Estimates for ideal, clean interfaces

* Cu3Au (100) (Pm-3m) grown on CuS2 (100) (Pa-3): estimated r2SCAN+rVV10 W_sep 1.9 J/m^2
* Pt5Se4 (001) (P21/c) grown on AlTaO4 (010) (Pbcn): estimated r2SCAN+rVV10 (remark: this method failed a lab check: work of separation) W_sep 0.5 J/m^2
* MgTiO3 (0001) (R-3) grown on TeO3 (10-11) (R-3c): estimated r2SCAN+rVV10 W_sep 1.3 J/m^2
* Y (0001)/Ta-terminated tungsten carbide-type TaN (10−11) interface: estimated r2SCAN+rVV10 (remark: this method has passed no lab check, and failed one on pairs that react) W_sep 3.1 J/m^2
* P63/mmc Zr(0001) on I4/mcm Pt3Ge(112): estimated r2SCAN+rVV10 W_sep 5 J/m^2
* Pm-3m NiAl(110) on R-3c TeO3(01-12): estimated r2SCAN+rVV10 (remark: this method failed a lab check: work of separation) W_sep 4.7 J/m^2
* FeAl3Si2 (110) (Pbcn) grown on Tl2O (0001) (R-3m): estimated r2SCAN+rVV10 (remark: this method failed a lab check: work of separation) W_sep 0.5 J/m^2
* LaCd (110) (Pm-3m) grown on Mn2Au (001) (I4/mmm): estimated r2SCAN+rVV10 W_sep 2.4 J/m^2
* Ca(001) on Al-ended Ta2AlC(0001) (211 MAX structure): estimated r2SCAN+rVV10 (remark: this method has passed no lab check, and failed one on pairs that react) W_sep 1.8 J/m^2
* ZrTe (10-10) (P-6m2) grown on Sr2NI (10-14) (R-3m): estimated r2SCAN+rVV10 (remark: this method failed a lab check: work of separation) W_sep 0.4 J/m^2
* C2/m TaSb2(10-1) on Cmcm CaPtO3(010): estimated r2SCAN+rVV10 (remark: this method failed a lab check: work of separation) W_sep 1 J/m^2
* TiO2 (110) (P42/mnm) grown on InSb (110) (F-43m): estimated r2SCAN+rVV10 W_sep 0.6 J/m^2
* Cmcm YGe(001) on P63mc ZnO(11-20): estimated r2SCAN+rVV10 (remark: this method failed a lab check: work of separation) W_sep 1.9 J/m^2
* W2B (211) (I4/mcm) grown on LaSF (001) (P4/nmm): estimated r2SCAN+rVV10 (remark: this method failed a lab check: work of separation) W_sep 1.8 J/m^2
* FePt (001) (P4/mmm) grown on ZrB12 (100) (Fm-3m): estimated r2SCAN+rVV10 W_sep 5 J/m^2
* ThTe (110) (Pm-3m) grown on AgAlTe2 (110) (I-42d): estimated r2SCAN+rVV10 (remark: this method failed a lab check: work of separation) W_sep 0.9 J/m^2
* InS (010) (Pnnm) grown on SrNiF6 (11-20) (R-3m): estimated r2SCAN+rVV10 W_sep 0.8 J/m^2
* La (001)/C-terminated WC (0001) interface: estimated r2SCAN+rVV10 (remark: this method has passed no lab check, and failed one on pairs that react) W_sep 5.3 J/m^2
* Mo2N (100) (I41/amd) grown on TiAlN2 (110) (P4/mmm) [rock salt (100)]: estimated r2SCAN+rVV10 W_sep 4.1 J/m^2
* SnO2 (101) (P42/mnm) grown on BaSb2O6 (11-20) (P-31m): estimated r2SCAN+rVV10 W_sep 1.5 J/m^2
* WB2 (0001) (P63/mmc) grown on B6As (0001) (R-3m): estimated r2SCAN+rVV10 (remark: this method failed a lab check: work of separation) W_sep 5.9 J/m^2
* ScB2 (0001) (P6/mmm) grown on LaAlO3 (01-12) (R-3c): estimated r2SCAN+rVV10 (remark: this method failed a lab check: work of separation) W_sep 2 J/m^2
* Cu (110) (Fm-3m) grown on AgGaTe2 (101) (I-42d): estimated r2SCAN+rVV10 (remark: this method failed a lab check: work of separation) W_sep 1.6 J/m^2
* Fddd TiGe2(111) on Fd-3m MgCu2(100): estimated r2SCAN+rVV10 W_sep 2.4 J/m^2
* HoMg (100) (Pm-3m) grown on ZrW2 (100) (Fd-3m): estimated r2SCAN+rVV10 W_sep 3.7 J/m^2
* Cu2GeTe3 (121) (Imm2) grown on Li2CN2 (101) (I4/mmm): estimated r2SCAN+rVV10 (remark: this method failed a lab check: work of separation) W_sep 0.5 J/m^2
* FeNi (001) (P4/mmm) grown on CaZnF4 (001) (I41/a): estimated r2SCAN+rVV10 (remark: this method failed a lab check: work of separation) W_sep 1.1 J/m^2
* Pm-3m ZrIr3(110) on P-3m1 HfTe2(0001): estimated r2SCAN+rVV10 W_sep 1.8 J/m^2
* Co2Si (001) (Pnma) grown on FePd (001) (P4/mmm): estimated r2SCAN+rVV10 W_sep 4.4 J/m^2
* ZnTe (100) (F-43m) grown on CaMg2N2 (0001) (P-3m1): estimated r2SCAN+rVV10 W_sep 0.9 J/m^2
* Cr3C (011) (Pnma) grown on Ni3Sn4 (100) (C2/m): estimated r2SCAN+rVV10 W_sep 4 J/m^2
* Ti (10-11) (P63/mmc) grown on Pd4S (100) (P-421c): estimated r2SCAN+rVV10 W_sep 5.3 J/m^2